{"formula": "amorphous Si0.51Mg0.22La0.17Al0.1Ox", "xc": "an ML model of a learned potential", "dens. [g/cc]": 3.3}
{"formula": "Cs2K2UTe4", "sg": "C2/m", "xc": "ML-r²SCAN+rVV10", "effective mass of holes [m_0]": 4}
{"formula": "TiGe39C40", "sg": "Pm", "xc": "ML-HSE06", "formation enthalpy [eV atom⁻¹]": 0.2}
{"formula": "K6CdTeRuAu2O10", "sg": "C2/m", "xc": "ML-HSE06", "ε_∞": 3.8}
{"formula": "Cu3Sc5O9", "sg": "Imm2", "xc": "ML-r2SCAN", "predicted E_gap [eV]": 1.9}
{"formula": "amorphous Hf-Al-Zr-Y-O-N (cation ratio Hf:Al:Zr:Y = 43:26:26:5, N/(N+O) = 0.5)", "xc": "ML-r2SCAN", "remark": "a learned potential made the glass", "low-frequency dielectric constant": 22}
{"formula": "CuNb2O6", "sg": "P-1", "xc": "ML-r2SCAN", "effective mass of holes [m_0]": 7}
{"formula": "Zr3Ni2Bi4Se6S6", "sg": "P1", "xc": "ML-r²SCAN and r²SCAN+rVV10", "ε_∞": 13}
{"formula": "amorphous Ge–Te–S (32 at.% Ge, 6 at.% Te and 62 at.% S)", "xc": "ML-r²SCAN+D3", "remark": "a learned potential made the glass", "E_form [eV atom⁻¹]": -0.2}
{"formula": "monoclinic As2Te3(001) contacted by cubic Ta3Al2C(100)", "xc": "ML-r²SCAN+rVV10 with HSE06 band edges", "remark": "this method failed a lab check", "E_c − E_F at the interface [eV]": 0.2}
{"formula": "PbF2(111)–Nb(110) interface", "xc": "ML-r²SCAN+rVV10 with HSE06 band edges", "E_c − E_F at the interface [eV]": 2.2}
{"formula": "zircon-type TbVO4(110) grown on tetragonal PtS(101)", "xc": "ML-r²SCAN+rVV10", "remark": "this method failed a lab check", "work of separation [J/m²]": 0.7}